Surrogate-model predictions

When C on the La sublattice paired with Be occupying one La site at nearest-neighbour distance in hexagonal La2O3 (P-3m1) is calculated with surrogate HSE06, the Fermi-level-dependent binding energy at the conduction band's bottom is -0.49 eV.
When substitutional Ga on the C sublattice next to N in place of one C atom in C (Fd-3m) is calculated with estimated HSE06, the pair binding energy (Ga_C(-1) + N_C(0) → Ga_C–N_C(-1)) is 1.66 eV.
We ran ML-predicted HSE06 on Ca on Si's site next to interstitial Cu in α-quartz SiO2 and found that its binding energy for Ca_Si(0) + Cu_i(+2) → Ca_Si–Cu_i(+2) is 1.98 eV.
We ran ML-predicted HSE06 on a nearest-neighbor pair of an extra, interstitial oxygen atom and a lutetium atom occupying a hafnium site in polar orthorhombic HfO2 (Pca21) and found that its fixed-charge binding energy for Lu_Hf(-1) + O_i(+2) → Lu_Hf–O_i(+1) is 0.72 eV.